Predictions of a model fitted to DFT for known or invented materials (not first-principles results):

With ML-r²SCAN, we obtain for Zr₉Nb₆SiSn₆Bi₂ [I4/m, no. 87] an optical reflectivity R at 550 nm of 49.4 %.
Calculations on Bi₂InScLi₂Ba₄Cl₈ [R-3, no. 148] with ML-r2SCAN+rVV10 shifted to the HSE06 gap yield an Abbe number of 6.3.
With ML-r2SCAN+rVV10, we obtain for IrPdMg₂O₅ [P1, no. 1] a density ρ of 7.37 g/cc.
Calculations on Zn₆PtMn [P-6m2, no. 187] with ML-r²SCAN yield an optical reflectivity R at 450 nm of 54.4 %.
With ML-r2SCAN+U, we obtain for RhAg₂NiCu₂F₁₁ [Pmc2₁, no. 26] a volume scaling exponent of the magnetic moment of 0.03.
Calculations on amorphous 22Ta₂O₅-42.7HfO₂-35.4MgO (mol%) with ML-r2SCAN+rVV10 (remark: a learned potential made the glass) yield a mean cation coordination number of 5.81.
Calculations on a BaSrTi₂O₆(100) [I4mm] [perovskite (110)]/Ba₂ZrS₄(110) [I4/mmm] heterostructure with ML-r2SCAN+rVV10 with HSE06 band edges yield a band offset CBM(BaSrTi₂O₆) − CBM(Ba₂ZrS₄) of 0.40 eV.
With ML-r²SCAN, we obtain for Sr₃C₆F₅ [P-6m2, no. 187] a largest phonon DOS gap of 238 cm-1.